Q: What does an ML model of the study of a defect (r2SCAN, against HSE06's band edges) give for a Li_i center in AuTaO3 (space group C2/m) (remark: further charges may be stable)?
A: The defect's formation energy in mid-gap, under the growth that favours it is 1.34 eV.

Task: estimate the ML-r2SCAN with HSE06 band edges result for a Te_P center in MgAl2SiP4 (space group P-42m) (in the growth environment that most promotes this defect) (remark: further charges may be stable).
Answer: formation energy with Fermi level in mid gap 0.64 eV

Q: What does ML-r2SCAN+rVV10 with HSE06 band edges give for a S_F center in Te2O3F2 (space group P-1) (in the growth environment that most promotes this defect) (remark: further charges may be stable)?
A: The formation energy with Fermi level in mid gap is 1.90 eV.

Task: estimate the ML-r2SCAN with HSE06 band edges result for a Pd_Ge center in Bi2GeO5 (space group Cmc21) (in the growth environment that most promotes this defect) (remark: further charges may be stable).
Answer: formation energy with Fermi level in mid gap 1.55 eV

Q: What does ML-r2SCAN with HSE06 band edges give for Hg vacancy in Cu2HgSiS4 (space group I-42m) (in the growth that favours it most) (remark: further charges may be stable)?
A: The formation energy with Fermi level in mid gap is 0.90 eV.

Task: estimate the ML-r2SCAN+rVV10 with HSE06 band edges result for a Co_Ba center in BaSnSb2S6 (space group P-1) (in the growth environment that most promotes this defect) (remark: further charges may be stable).
Answer: formation energy with Fermi level in mid gap 1.71 eV

Q: What does ML-r2SCAN with HSE06 band edges give for a Rb_i center in Rb3YTa2O8 (space group P-3m1) (in the growth environment that most promotes this defect) (remark: further charges may be stable)?
A: The formation energy with Fermi level in mid gap is -0.11 eV.

Task: estimate the ML-r2SCAN+rVV10 with HSE06 band edges result for a V_S center in LiAg2SbSeS3 (space group P1) (in the growth environment that most promotes this defect) (remark: further charges may be stable).
Answer: formation energy with Fermi level in mid gap 0.98 eV

Q: What does an ML model of the study of a defect (r2SCAN+rVV10, against HSE06's band edges) give for an O_Pb center in lead(II) sulfide (space group Pnma) (remark: further charges may be stable)?
A: The defect's formation energy in mid-gap, under the growth that favours it is 1.77 eV.

Task: estimate the ML-r2SCAN with HSE06 band edges result for a Li_Mg center in Mg2(BO3)F (space group Pnma) (in the growth environment that most promotes this defect) (remark: further charges may be stable).
Answer: formation energy with Fermi level in mid gap -0.16 eV

Task: estimate the ML-r2SCAN with HSE06 band edges result for a Pr_Sr center in Sr7Zr(BO3)6 (space group R-3) (in the growth environment that most promotes this defect) (remark: further charges may be stable).
Answer: formation energy with Fermi level in mid gap -0.76 eV

Task: estimate the ML model of the study of a defect (r2SCAN, against HSE06's band edges) result for a Pt_i center in MgTa2N3 (space group P63/mcm) (remark: further charges may be stable).
Answer: defect's formation energy in mid-gap, under the growth that favours it 8.29 eV

Task: estimate the ML-r2SCAN with HSE06 band edges result for a V_S center in PaGa2AsS2 (space group C2/c) (in the growth environment that most promotes this defect) (remark: further charges may be stable).
Answer: formation energy with Fermi level in mid gap 2.07 eV

Q: What does ML-r2SCAN with HSE06 band edges give for a Cr_Zn center in kesterite-type Ag2ZnGeSe4 (in the growth environment that most promotes this defect) (remark: further charges may be stable)?
A: The formation energy with Fermi level in mid gap is 0.92 eV.

Task: estimate the ML-r2SCAN with HSE06 band edges result for a Pb_Ag center in Ag2PbSiSe4 (space group Pmn21) (in the growth environment that most promotes this defect) (remark: further charges may be stable).
Answer: formation energy with Fermi level in mid gap 0.77 eV

Q: What does ML-r2SCAN+rVV10 with HSE06 band edges give for a Cu_Al center in La2CuAlSe5 (space group Cmc21) (in the growth environment that most promotes this defect) (remark: further charges may be stable)?
A: The formation energy with Fermi level in mid gap is 0.28 eV.